crystal	space group	functional	maximum Drude plasma frequency [eV]
Cr3SiSn4Te8Rh	C2	ML-r2SCAN	1.46
SrZn2Ga15Au5	P4/mmm	ML-r2SCAN	6.20
Ca2SnAl7	P4mm	ML-r2SCAN	5.52
La2Sc6Te2As5Ir3	R3m	ML-r2SCAN	2.38
Ag3Au4In2	C2/m	ML-r2SCAN	8.18
HfRhAl5	P4/mmm	ML-r2SCAN	5.93
AcCe5Al5Ge4	P21/m	ML-r2SCAN	1.64
Sc2Ni4Ge3	Cmce	ML-r2SCAN	3.40
PmUSn3	R-3m	ML-r2SCAN	2.80
Pd3Zn2Sb2	R-3m	ML-r2SCAN	5.55
TiNb7Ga4	P42/mnm	ML-r2SCAN	3.11
NiFe8Ga2	C2/m	ML-r2SCAN	5.44